Machine-learning estimates for real and hypothetical materials.

When monoclinic BW2MoO8 in No. 13 is calculated with ML-hybrid DFT (HSE06), the predicted Eg is 1.27 eV.
When a-SiO2–ZrO2–BaO (40 mol% SiO2, 39 mol% ZrO2, 21 mol% BaO) is calculated with ML-r2SCAN+rVV10 (remark: a learned potential made the glass), the formation energy is -3.34 eV/atom.